{"compound": "h-BN monolayer/NbN (100) interface", "method": "ML-r²SCAN+rVV10 with HSE06 band edges", "remark": "this method failed a lab check", "electron Schottky barrier [eV]": 1.30}
{"compound": "molybdic anhydride", "space_group": "P2_1/c", "method": "ML-r²SCAN", "r2SCAN high-frequency relative permittivity": 5.48}
{"compound": "Li15Ni4", "space_group": "I-43d", "method": "ML-r²SCAN", "electron-phonon resistivity at 300 K [μΩ cm]": 41.6}
{"compound": "a-Ti-Bi-O (cation ratio Ti:Bi = 77:23)", "method": "ML-r²SCAN with HSE06's shift", "remark": "a learned potential made the glass; this method failed a lab check", "predicted Tauc-plot optical bandgap [eV]": 3.73}
{"compound": "Cs2LiFeCl6", "space_group": "Pnma", "method": "ML-HSE06", "predicted bandgap [eV]": 3.24}
{"compound": "MgCdS2", "space_group": "Pmn2_1", "method": "ML-r²SCAN", "formation energy from the elements [eV atom⁻¹]": -1.22}
{"compound": "Y10Zr10N9O6", "space_group": "P2/m", "method": "ML-r²SCAN", "incompressibility [GPa]": 162}
{"compound": "La2Ga3Ge", "space_group": "P-6m2", "method": "ML-r²SCAN", "shear modulus G [GPa]": 56}